crystal	method	remark	density (d) [g cm⁻³]
non-crystalline TaLaAlHfOx (Ta:La:Al:Hf = 39:38:19:4)	ML-r²SCAN+rVV10	a learned potential made the glass	6.8
non-crystalline indium tin zirconium oxide (Sn/(In+Sn+Zr) = 0.13, Zr/(In+Sn+Zr) = 0.05)	ML-r²SCAN+rVV10	a learned potential made the glass	6.8
non-crystalline TiAlLaOx (Ti:Al:La = 53:25:22)	ML-r²SCAN+rVV10	a learned potential made the glass	4.4
non-crystalline YSiBOx (Y:Si:B = 51:40:9)	ML-r²SCAN+rVV10	a learned potential made the glass	4.0
amorphous Hf56Sn44 oxide	ML-r²SCAN+rVV10	a learned potential made the glass	8.1
non-crystalline ZrWLaCaOx (Zr:W:La:Ca = 48:31:15:6)	ML-r²SCAN+rVV10	a learned potential made the glass	5.9
non-crystalline Hf-Lu-O-N (cation ratio Hf:Lu = 66:34, N/(N+O) = 0.47)	ML-r²SCAN+rVV10	a learned potential made the glass	9.9
a-Sc–Al–B (53 at.% Sc, 18 at.% Al and 29 at.% B)	ML-r²SCAN	a learned potential made the glass	3.0